Surrogate-model predictions

According to surrogate r2SCAN+rVV10, a BeS (110) (F4̄3m)/Rb₂O (110) (Fm3̄m) junction has a separation work of 1.2 J/m^2.

According to surrogate r2SCAN+rVV10, P63/mmc Hf2S(10-12) on Pmmn Cu3Sn(001) has a separation work of 2.9 J/m^2.

According to surrogate r2SCAN+rVV10, a Cu₆Sn₅ (100) (C2/c)/RbBr (100) (Fm3̄m) junction (remark: this method failed a lab check: work of separation) has a separation work of 0.3 J/m^2.

At the surrogate r2SCAN+rVV10 level, a Ti₃InN (100) (Pm3̄m)/Zr₃Al₃C₅ (0001) (P6₃/mmc) junction shows a separation work of 3 J/m^2.

According to surrogate r2SCAN+rVV10, a Sn (100) (I4₁/amd)/TaON (111̄) (P2₁/c) junction (remark: this method failed a lab check: work of separation) has a separation work of 0.7 J/m^2.

According to surrogate r2SCAN+rVV10, a Ca₄As₂O (001) (I4/mmm)/YCuS₂ (100) (Pnma) junction has a separation work of 0.5 J/m^2.

According to surrogate r2SCAN+rVV10, a NbSi₂ (0001) (P6₂22)/TaO₂ (100) (P4₂/mnm) junction has a separation work of 1.9 J/m^2.

According to surrogate r2SCAN+rVV10, Fm-3m Rh(111) on P63/mmc AuSn(10-10) has a separation work of 2.6 J/m^2.

According to surrogate r2SCAN+rVV10, a Ni₂Si (001) (Pnma)/TiC (100) (Fm3̄m) junction has a separation work of 3.1 J/m^2.

At the surrogate r2SCAN+rVV10 level, F-43m InAs(100) on P21/m HfS3(001) shows a separation work of 0.3 J/m^2.

According to surrogate r2SCAN+rVV10, an In (101) (I4/mmm)/NdMg₂ (100) (Fd3̄m) junction has a separation work of 1.8 J/m^2.

At the surrogate r2SCAN+rVV10 level, a TlBr (100) (Pm3̄m)/BaSrTi₂O₆ (110) (I4mm) [perovskite (100)] junction shows a separation work of 0.5 J/m^2.

At the surrogate r2SCAN+rVV10 level, Pmn21 WTe2(001) on Cmcm VB(010) shows a separation work of 2 J/m^2.

According to surrogate r2SCAN+rVV10, a Ti₂AlC (0001) (P6₃/mmc)/B₆P (0001) (R3̄m) junction (remark: this method failed a lab check: work of separation) has a separation work of 5.8 J/m^2.

According to surrogate r2SCAN+rVV10, a SiTe₂ (0001) (P3̄m1)/ZrSi (001) (Cmcm) junction has a separation work of 1.6 J/m^2.

At the surrogate r2SCAN+rVV10 level, Ag (001) bonded to Ni₂B (112) (remark: this method has passed no lab check, and failed one on pairs that react) shows an ideal work of separation (W_sep) of 2.6 J/m^2.

At the surrogate r2SCAN+rVV10 level, a Sb (011̄5) (R3̄m)/MgSiN₂ (010) (Pna2₁) junction (remark: this method failed a lab check: work of separation) shows a separation work of 0.5 J/m^2.

According to surrogate r2SCAN+rVV10, Fm-3m NbC(100) on Im-3m W(110) has a separation work of 3.9 J/m^2.

At the surrogate r2SCAN+rVV10 level, Au (001) bonded to α-cristobalite-structured SiO₂ (111) (remark: this method failed a lab check: a work of adhesion's change between two substrates) shows an ideal work of separation (W_sep) of 0.7 J/m^2.

At the surrogate r2SCAN+rVV10 level, a Nb₃Se₄ (101̄0) (P6₃/m)/KLaTe₂ (101̄4) (R3̄m) junction (remark: this method failed a lab check: work of separation) shows a separation work of 1 J/m^2.

According to surrogate r2SCAN+rVV10, a Nb (110) (Im3̄m)/Ag₃PS₄ (100) (Pmn2₁) junction (remark: this method failed a lab check: work of separation) has a separation work of 2.8 J/m^2.

At the surrogate r2SCAN+rVV10 level, Fm-3m ThGe(100) on Pa-3 ZnSe2(100) (remark: this method failed a lab check: work of separation) shows a separation work of 2.3 J/m^2.

According to surrogate r2SCAN+rVV10, Ca (111) bonded to KBr (001) (remark: this method failed a lab check: a work of adhesion's change between two substrates) has an ideal work of separation (W_sep) of 0.2 J/m^2.

At the surrogate r2SCAN+rVV10 level, Fm-3m LiF(100) on Fd-3m CoAl2O4(100) shows a separation work of 0.8 J/m^2.